README: all listed values are machine-learned estimates of what the stated method would give and should not be cited as calculations or measurements. Some random noise has been added.

Our estimated r2SCAN estimate of the dopant segregation energy (positive if the dopant prefers the semiconductor interior to every interface site) for an interstitial Na atom at the interface between RuZn3 and Si(001) (remark: an idealized interface) is -2.41 eV.
Density functional theory with estimated r2SCAN+rVV10 puts the relaxed film-substrate work of separation for a layer of Nb(110) on a substrate of baddeleyite-type HfO2(-111) with an amount of N equivalent to 0.36 ML sandwiched between them (remark: this method failed a lab check: a work of adhesion's change between two substrates) at 1.78 J/m².
Estimated HSE06 neutral-pair binding energy for a pair of adjacent defects in silicon comprising Cd on the Si sublattice and Mg occupying one Si site: about 1.7 eV.
Next is the S_i defect with Na on the Si sublattice as its nearest neighbour in SiGe, ordered as zinc blende (the real alloy is random), where estimated HSE06 puts the binding energy (separated minus paired, all defects neutral) at 2.34 eV.
Checked the estimated HSE06 stepwise interstitial binding energy for a vacancy with four Sn on neighbouring lattice sites in Ge with one N atom in an interstitial position attached (remark: all defects neutral) and got 3.09 eV.
In the estimated HSE06 description of Sb occupying one Te site immediately neighbouring the Sc interstitial in zinc-blende ZnTe, the defect binding energy (pair and separate parts all uncharged, positive means bound) is 2.7 eV.
Result for F at an interstitial site at the Sn (white tin)/Si(110) interface (remark: an idealized interface), estimated r2SCAN level, segregation energy (final minus initial energy as the dopant leaves the semiconductor interior for the best interface site): -1.68 eV.
For the nearest-neighbour pair of an extra H atom between lattice sites and substitutional Cd on the Zn site in ZnTe, the estimated HSE06 binding energy (cost of moving the two defects far apart, all species neutral) is 0.65 eV.
Note that the estimated HSE06 neutral binding energy (referenced to the two isolated neutral defects, positive if pairing is favoured) for Li at an interstitial site and Sc on the B sublattice side by side in BAs (F-43m) is 1.24 eV.
With the estimated r2SCAN functional, the relaxed separation work for Ru(0001) on lithium niobate-type LiTaO3(10-10) with 1.3e15 atoms/cm² of C trapped beneath the film (remark: not checked against measurements) works out to 0.9 J/m².
For TiN(001) bonded to B-ended MgB2(0001) (aluminium diboride structure) with an amount of S equivalent to 0.45 ML in between (remark: this method has passed no lab check, and failed one on pairs that react), the relaxed work of adhesion at the estimated r2SCAN+rVV10 level of theory is 1.3 J/m2.
For Ag(111) on tetragonal zirconia-type HfO2(101) with 1.00 ML of Zr trapped beneath the film (remark: this method failed a lab check: a work of adhesion's change between two substrates), the work of adhesion (energy per area to part the interface into relaxed surfaces, leaving the impurity where the energy is lower) at the estimated r2SCAN+rVV10 level of theory is 2.4 J/m2.
Note that the estimated r2SCAN segregation energy (negative when the best interface site is more stable than a site inside the semiconductor) for a single N interstitial at the interface of VIr3 on Si(111) (remark: an idealized interface) is -1.68 eV.
